Estimates, from a fitted model

For each compound: ML-estimated volume per atom [Å³]; ML-estimated thermal conductivity κ [W/mK]; ML-estimated Debye temperature θ_D [kelvin]
SrAlGe4N5O3 is 13.56, 4.56, 490
Cl7Ge2Rb3 is 31.4, 0.58, 170
Co4Bi2P2Br2O11 is 14.32, 1.86, 310
P21/c CEuH7NO8S2 is 10.30, 1.90, 330
BaCaNbCrO6 is 12.49, 2.25, 520
YbMnPO5 is 11.94, 3.70, 430
KSm(TeO3)2 is 17.29, 1.23, 260
MnCu2SnCe6O5N6 is 14.26, 3.19, 370
ZnAlCrTe4 is 28.4, 1.31, 200
SiH8AsO3N3 is 9.59, 1.71, 370
MgCr6Pb5Se15 is 22.8, 0.94, 210
NaNiH3Fe3Br6 is 20.2, 1.14, 170
P2/c Hg2S0.97Sn0.03O4 is 16.64, 1.57, 180
YbSiSn is 22.4, 20.8, 260
P21/c MnSiC5Br3O5 is 21.4, 2.43, 200
P-1 PtC2S4N3H8Br2 is 15.04, 1.59, 190
TmAsS is 19.79, 4.96, 310
V3P is 12.65, 9.5, 550
Yb4Ag2Te is 29.1, 3.23, 150
LiSn0.75Pb0.25 is 21.1, 31.2, 210
P4/mmm LaAl2CRu2 is 16.38, 8.4, 380
Tl0.95Rb0.05VO3 is 16.85, 1.27, 220
PbCo2As2O8 is 12.80, 2.25, 340
Cs4Sb2N3O9F7 is 18.21, 0.79, 170